Estimated by a model fitted to DFT

* film of Pm-3m TbMg (110) on Imma Ca3GeO (121): ML-r2SCAN+rVV10 (remark: this method failed a lab check: work of separation) work of interfacial separation 1 J m⁻²
* P21/c Ag2SiS3(001) on I-42d ZnSnSb2(100): ML-r2SCAN+rVV10 work of interfacial separation 0.5 J m⁻²
* film of P4/mmm TaRu (110) on P-6m2 WN (10-12): ML-r2SCAN+rVV10 work of interfacial separation 5 J m⁻²
* film of Immm Nb3B4 (001) on Fd-3m Bi2Ru2O7 (100): ML-r2SCAN+rVV10 work of interfacial separation 4.2 J m⁻²
* film of Im-3m Nb (111) on P-3m1 Nd2O2S (0001): ML-r2SCAN+rVV10 (remark: this method failed a lab check: work of separation) work of interfacial separation 1.9 J m⁻²
* film of Pm-3m FeRh (100) on I41/amd Sn (100): ML-r2SCAN+rVV10 work of interfacial separation 3 J m⁻²
* Pt (001) on an Y-ended aluminium diboride-structured YB2 (0001) substrate: ML-r2SCAN+rVV10 (remark: this method has passed no lab check, and failed one on pairs that react) work of separation (WoS) 5.3 J m⁻²
* Pn-3m Cu2O(110) on P21/m ZrSe3(001): ML-r2SCAN+rVV10 work of interfacial separation 0.8 J m⁻²
* film of Fm-3m K2S (110) on R-3c Cr2O3 (01-12): ML-r2SCAN+rVV10 work of interfacial separation 0.9 J m⁻²
* film of Pnma Ru2Si (001) on Cmcm BaPd (111): ML-r2SCAN+rVV10 work of interfacial separation 2.2 J m⁻²
* Be (0001) on a rock salt-structured NaCl (110) substrate: ML-r2SCAN+rVV10 (remark: this method failed a lab check: a work of adhesion's change between two substrates) work of separation (WoS) 0.4 J m⁻²
* film of F-43m InP (100) on Pm-3m CsCl (110): ML-r2SCAN+rVV10 work of interfacial separation 0.5 J m⁻²